{"compound": "Na in Ta at 550 K", "method": "ML-r2SCAN", "free energy change per solute atom on segregation from the bulk to grain boundaries [eV]": -1.03}
{"compound": "Sr impurity in Ag at T = 450 K", "method": "ML-r2SCAN", "free energy change per solute atom on segregation from the bulk to grain boundaries [eV]": -0.97}
{"compound": "Ca impurity in Pd at T = 600 K", "method": "ML-r2SCAN", "free energy change per solute atom on segregation from the bulk to grain boundaries [eV]": -0.56}
{"compound": "La impurity in Al at T = 800 K", "method": "ML-r2SCAN", "free energy change per solute atom on segregation from the bulk to grain boundaries [eV]": -1.79}
{"compound": "Au impurity in Ir at T = 600 K", "method": "ML-r2SCAN", "free energy change per solute atom on segregation from the bulk to grain boundaries [eV]": -0.70}
{"compound": "Co impurity in Ru at T = 900 K", "method": "ML-r2SCAN", "free energy change per solute atom on segregation from the bulk to grain boundaries [eV]": -0.33}
{"compound": "K impurity in Mo at T = 600 K", "method": "ML-r2SCAN", "free energy change per solute atom on segregation from the bulk to grain boundaries [eV]": -2.28}
{"compound": "Cd in Mo at 800 K", "method": "ML-r2SCAN", "free energy change per solute atom on segregation from the bulk to grain boundaries [eV]": -0.98}